# Learned estimates of DFT results for possibly hypothetical materials

BaIn₁₃ (P6̄, No. 174) by ML-DFT-r2SCAN => formation energy -0.13 eV/atom
In0.75Ga0.25As/Si on Si0.75Ge0.25(001) by ML-HSE06 with spin–orbit coupling (remark: this method failed a lab check) => conduction band offset E_c(Si) − E_c(In₀.₇₅Ga₀.₂₅As) 0.04 eV
Lu6Sc4Ge5O25 (P4), (100) surface, from the bulk band edges by ML-DFT-r2SCAN => ionization potential 6.63 eV
Pd12Au3In (P4/mmm) by ML-DFT-r2SCAN => estimated band gap 0.00 eV
TlCa2Pb2Te5 (I4/mmm), (101) surface by ML-DFT-r2SCAN => workfunction 4.87 eV
Cd (0001) on top of Mo-terminated MoB₂ (0001) by ML-r2SCAN+rVV10 (remark: this method failed a lab check) => W_sep 2.80 J m-2
CaSi₂/AlN (0001) metal-semiconductor junction by ML-r2SCAN with HSE06 band edges (remark: this method failed a lab check) => n-type Schottky barrier 2.01 eV
2L-NiC₄N₂H₈O₄ by ML-r2SCAN+rVV10 (remark: this method failed a lab check) => work of separation W_sep 0.549 J m-2
FeCo₃Ni₃ (I4̄m2, No. 119) by ML-DFT-r2SCAN => bulk modulus K 210 GPa
Er₄Pd₃Si (Pmm2, No. 25) by ML-DFT-r2SCAN => resistivity ρ at 300 K 44.5 μΩ-cm
Sb (R3̄m, No. 166), Pd as a dilute alloying solute by ML-r2SCAN+rVV10 => dissolution energy from the elemental solute 0.13 eV
InVI2F (P4/mmm), (101) surface, from the bulk band edges by ML-r2SCAN+U => ionization potential 4.79 eV
Ti₂₁MnRu₃Pt₄₉ (C2, No. 5), (101̄) face by ML-DFT-r2SCAN => workfunction 4.63 eV
La2VRh5B2 (P4/mbm), (311) surface by ML-RPBE => E_ads(H) from RPBE -0.68 eV
In0.8125Ga0.1875As/In0.5Al0.5P on InP(001) by ML-HSE06 with spin–orbit coupling (remark: this method failed a lab check) => conduction band offset E_c(In₀.₅Al₀.₅P) − E_c(In₀.₈₁₂₅Ga₀.₁₈₇₅As) 0.76 eV
Fm-3m TiC(100) on Fm-3m TiN(100), fit 2 by ML-r2SCAN+rVV10 (remark: this method failed a lab check) => W_sep 2.54 J m-2